Estimated by a model fitted to DFT

- corundum Al2O3, diffusion of aluminum-site tungsten via aluminum vacancies, neutral charge state: ML-DFT (r2SCAN) migration barrier 3.01 eV
- cubic C (#227), lithium–manganese defect pair (Li_i–Mn_i): surrogate hybrid DFT (HSE06) E_bind (Li_i^+ + Mn_i^0 -> (Li_i–Mn_i)^+, > 0 is attractive) 1.92 eV
- GaP, magnesium–fluorine defect pair (Mg_Ga–F_i): ML-hybrid DFT (HSE06) E_bind (Mg_Ga^- + F_i^+ -> (Mg_Ga–F_i)^0, > 0 is attractive) 0.89 eV
- InP, sulfur–nitrogen defect pair (S_P–N_i): surrogate hybrid DFT (HSE06) (remark: shallow levels aren't counted) (2+/+) double donor level above the valence band 0.08 eV
- rutile GeO2, tin–lithium defect pair (Sn_Ge–Li_i): ML-hybrid DFT (HSE06) E_bind (Fermi level at the conduction band minimum, > 0 is attractive) 0.03 eV
- sinoite (Si2N2O), boron–beryllium defect pair (B_Si–Be_i): ML-hybrid DFT (HSE06) E_bind (B_Si^- + Be_i^2+ -> (B_Si–Be_i)^+, > 0 is attractive) 2.77 eV
- hexagonal La2O3, strontium–nickel defect pair (Sr_La–Ni_i): surrogate hybrid DFT (HSE06) E_bind (Sr_La^- + Ni_i^+ -> (Sr_La–Ni_i)^0, > 0 is attractive) 0.38 eV
- zinc-blende ZnS (F-43m), C on Zn's site next to Cd on Zn's site: ML-predicted hybrid DFT (HSE06) E_bind (C_Zn^2+ + Cd_Zn^0 -> (C_Zn–Cd_Zn)^2+, > 0 is attractive) 0.33 eV
- monoclinic HfO2 (#14), aluminum–strontium defect pair (Al_Hf–Sr_Hf): ML-predicted hybrid DFT (HSE06) E_bind (Al_Hf^- + Sr_Hf^2- -> (Al_Hf–Sr_Hf)^3-, > 0 is attractive) 0.22 eV
- AlN, arsenic–arsenic defect pair (As_Al–As_N): ML-predicted hybrid DFT (HSE06) E_bind (As_Al^+ + As_N^0 -> (As_Al–As_N)^+, > 0 is attractive) 1.04 eV
- GaN, aluminum–copper defect pair (Al_Ga–Cu_i): estimated hybrid DFT (HSE06) E_bind (Al_Ga^0 + Cu_i^+ -> (Al_Ga–Cu_i)^+, > 0 is attractive) 0.09 eV
- beta-Ga2O3 (#12), yttrium–vacancy defect pair (Y_Ga–Va_Ga): ML-hybrid DFT (HSE06) (remark: shallow levels aren't counted) (+/0) donor level above the valence band 1.16 eV